Machine-learning estimates, not calculations

Formula; Symmetry; Case; Method; Result
monoclinic Ga2O3; -; complex of a chlorine atom occupying an oxygen site and lithium at a gallium site; surrogate HSE06; energy gain upon Cl_O(+1) + Li_Ga(-2) → Cl_O–Li_Ga(-1) 1.67 eV
α-Al2O3; -; iron atom occupying an aluminum site paired with a fluorine interstitial; surrogate HSE06; complex binding energy, Fe_Al(-1) + F_i(-1) → Fe_Al–F_i(-2) -0.02 eV
zinc-blende GaAs; -; S_As substitution paired with a Na_i interstitial; estimated HSE06; pair binding energy at total charge 0 0.04 eV
m-HfO2; -; single P atom replacing O with Na substituting for Hf as its nearest neighbour; estimated HSE06; energy gain upon Na_Hf(-3) + P_O(-1) → Na_Hf–P_O(-4) -0.54 eV
4H-SiC; -; interstitial Mn atom directly beside Nb on the Si sublattice; ML-estimated HSE06; binding energy (positive if they attract) (Nb_Si(-1) + Mn_i(0) → Nb_Si–Mn_i(-1)) 1.17 eV
silicon; -; interstitial Li atom with the Pd_Si substitutional defect as its nearest neighbour; ML-estimated HSE06; binding energy with pair and constituents neutral 0.97 eV
tetragonal SrTiO3; -; 1NN complex of interstitial Ti with substitutional Lu on the Sr site; surrogate HSE06; association energy for Lu_Sr(+1) + Ti_i(+2) → Lu_Sr–Ti_i(+3) 0.12 eV
monoclinic ZrO2; -; Si on Zr's site next to interstitial H; ML-predicted HSE06; binding energy (positive if they attract) (between neutral defects) 1.09 eV
C; Fd-3m; first-neighbour pair formed by K at an interstitial site and a vacant C site; estimated HSE06; binding energy for E_F pinned at the valence band's top 2.33 eV
wurtzite AlN; -; tin substituting for aluminum paired with a titanium atom occupying an aluminum site; ML-predicted HSE06; binding energy (positive if they attract) (Sn_Al(0) + Ti_Al(0) → Sn_Al–Ti_Al(0)) 0.66 eV
zinc-blende CdTe; F-43m; F_Te substitution next to a F atom at an interstitial site; ML-estimated HSE06; binding energy (positive if they attract) (F_Te(+1) + F_i(-1) → F_Te–F_i(0)) 0.99 eV
bixbyite In2O3; -; 1NN complex of Y occupying one In site with an interstitial Li atom; estimated HSE06; binding energy (positive if they attract) (Fermi level at mid-gap) 0.01 eV
crystalline InGaZnO4, with Ga and Zn ordered in rows; -; P on O's site next to a vacancy of In; ML-estimated HSE06; energy lowering upon pairing, P_O(+1) + v_In(-3) → P_O–v_In(-2) 2.36 eV
h-BN; -; nearest-neighbor pair of a Zn atom occupying a B site and Al on the B site; ML-estimated HSE06; binding energy for all-neutral constituents 0.33 eV
alpha-quartz SiO2; P3221; N-on-O substitution and a single Nb atom replacing Si on neighbouring sites; ML-HSE06; neutral complex dissociation energy 3.11 eV
HfSiO4; I41/amd; In_Si-Sb_Hf complex; ML-predicted HSE06; energy gain upon In_Si(0) + Sb_Hf(+1) → In_Si–Sb_Hf(+1) 0.35 eV
wurtzite GaN; P63mc; nearest-neighbour pair of Y at a site normally held by Ga and C on the N sublattice; estimated HSE06; binding energy (positive if they attract) (between neutral defects) 0.18 eV
rutile SnO2; P42/mnm; Sc_Sn-Y_Sn pair; ML-estimated HSE06; defect-pair binding energy for Sc_Sn(0) + Y_Sn(-1) → Sc_Sn–Y_Sn(-1) 0.48 eV
wurtzite ZnO; -; single Nb atom replacing Zn adjacent to a single H interstitial; ML-estimated HSE06; charge-conserving binding energy for Nb_Zn(+3) + H_i(+1) → Nb_Zn–H_i(+4) -1.23 eV
bulk 2H-MoS2; -; complex of Cl at a S site and a Na interstitial; ML-estimated HSE06; neutral binding energy 0.08 eV
zinc-blende GaSb; -; nearest-neighbour pair of the Ga_Sb substitutional defect and substitutional Sn on the Ga site; surrogate HSE06; fixed-charge binding energy (q = -1) 0.86 eV
cuprite Cu2O; -; Cd on Cu's site next to Na on Cu's site; estimated HSE06; binding energy for E_F pinned at the conduction band's bottom 0.04 eV
C-type Y2O3; -; nearest-neighbour configuration of substitutional La on the Y site and an interstitial Be atom; ML-estimated HSE06; energy lowering upon pairing, La_Y(0) + Be_i(0) → La_Y–Be_i(0) 0.15 eV
bulk 2H-WSe2; -; nearest-neighbour pair of F on the Se sublattice and the Ti-on-W substitution; ML-estimated HSE06; binding energy of the 0 complex 1.26 eV